These calculated values have been blurred a little, so none is exact

α-gallium(III) nitride, C_N–O_N pair / approximate hybrid DFT (HSE06) / binding energy (positive if they attract) (Fermi level at mid-gap) 0.22 eV
HZO (space group No. 7), W_Hf–Hᵢ pair, atomically ordered alloy / approximate hybrid DFT (HSE06) / binding energy (positive if they attract) (W_Hf(-1) + H_i(-1) → W_Hf–H_i(-2)) -0.01 eV
cuprite (dicopper oxide), Mg_Cu–Na_Cu pair / approximate hybrid DFT (HSE06) (remark: the host may rearrange around Mg_Cu–Na_Cu(-1); the host may rearrange around Mg_Cu(-1)) / binding energy (positive if they attract) (Fermi level at the conduction band's bottom) 0.47 eV
HfO2 (space group Pca21), Al on Hf's site next to Ti on Hf's site / approximate hybrid DFT (HSE06) (remark: the host may rearrange around Al_Hf–Ti_Hf(+1)) / binding energy (positive if they attract) (Al_Hf(0) + Ti_Hf(+1) → Al_Hf–Ti_Hf(+1)) 0.83 eV
alpha-quartz silicon dioxide, As_Si–Ge_Si pair / approximate hybrid DFT (HSE06) / binding energy (positive if they attract) (Fermi level at the conduction band's bottom) -0.84 eV
beta-silicon nitride, C_N–Hf_Si pair / approximate hybrid DFT (HSE06) / binding energy (positive if they attract) (C_N(0) + Hf_Si(0) → C_N–Hf_Si(0)) -0.5 eV
monoclinic gallia, C_O–Ge_Ga pair / approximate hybrid DFT (HSE06) / binding energy (positive if they attract) (C_O(-2) + Ge_Ga(+1) → C_O–Ge_Ga(-1)) 1.65 eV
c-indium sesquioxide, Sn_In–Oᵢ pair / approximate hybrid DFT (HSE06) / binding energy (positive if they attract) (Fermi level at the conduction band's bottom) 0.83 eV